Estimates, from a fitted model

compound | ML-estimated bandgap [electron volts]
Mg0.97Al0.297Ga1.683O4 is 5.7
Rb0.12Cs2.88Cd2Cl7 (I4/mmm, tetragonal) is 4.7
Co0.15Zn0.85I2 (I41/acd, tetragonal) is 3.2
Na0.95K0.05H2PO3 is 7.8
KLa(MoO4)2 is 4.0
CsBS2 (R-3c, rhombohedral) is 3.7
Nb2TlPS10 is 1.7
Tl2CdSiSe4 is 1.7
Sm1.94Tb0.06O3 is 4.9
C6H11O3N0.7F0.3S is 4.9
Cs2RbLaCl4.8Br1.2 is 6.3
CdSi4N6 is 4.2
S2O5 is 5.0
KGa(NH2)4 is 4.1
Hf0.16Ti0.84Se2 is 0.08
Rb2ZrBr6 is 3.4
Cs2AgBi0.19Sb0.81Br6 is 2.1
MgHg2BaSe4 is 1.7
Ag2Te(I2O7)2 (C2/c) is 3.1
Li0.9Rb0.1GaO2 is 5.4
Tl1.8Cs0.2TeS3 (Pnma, orthorhombic) is 1.7
Ba0.95Pb0.05O is 3.8
Ta0.06Sb1.94O3 is 3.0
Cr0.63Ag1.37Se2.65 is 0.62
KSr2ReO6 is 2.5
Sr2Sc0.98Dy0.02SbO6 is 3.8
Ti0.99Si0.01O2 is 3.2
Mg0.33Mn0.67GeN2 is 2.7
BaZr0.14Bi0.0001O3.8599 (Pm-3m, cubic) is 3.2
Sn1.01Al0.01Ga0.01Te0.95Se0.05 is 0.29
RbAg5Te3 is 0.61
erbium oxide fluoride is 7.1